Rh(001)–Pd2Si(11−21) interface
functional: ML-r²SCAN+rVV10
remark: this method failed a lab check
work of separation: 4.20 J/m²

BaAg2GeS4 (I-42m, #121), (001) facet, from the bulk band edges
functional: ML-r²SCAN
ionization energy: 5.02 eV

Sr2ZrReO6 (strontium zirconium rhenium oxide) (P-1, #2)
functional: ML-HSE06
predicted band gap: 1.92 eV

vacancy-ordered double perovskite Cs2TeI6
functional: ML-r²SCAN and r²SCAN+rVV10
electronic permittivity: 5.26

Ba3PO2N2H (C2/c, #15)
functional: ML-r²SCAN
bulk modulus: 68 GPa

InOCl (R-3, #148), O-on-Cl antisite defect (O(Cl))
functional: ML-HSE06
remark: further charges may be stable
transition level above valence band (+1/0): 1.24 eV

ordered LiMg0.5Cd0.5As (P-4m2, #115), (100) facet
functional: ML-RPBE
adsorption energy of H by RPBE: 0.62 eV

Sr2PdPuO6 (R-3)
functional: ML-r²SCAN
electron effective mass: 1.40 electron masses

LaSnS3 (lanthanum tin sulfide) (P21/c, #14)
functional: ML-r²SCANh
predicted band gap: 2.21 eV

hexagonal C(0001)/cubic SiGe(110) interface
functional: ML-r²SCAN+rVV10 with HSE06 band edges
remark: this method failed a lab check
electron barrier: 0.73 eV

Nb (Im-3m), dilute Se solute
functional: ML-r²SCAN
heat of solution from its element: -0.81 eV

AuBa electrode on a-Al2O3, interfacial oxygen 7 nm⁻²
functional: ML-r²SCAN
remark: a learned potential made the glass; this method failed a lab check
effective work function: 3.77 eV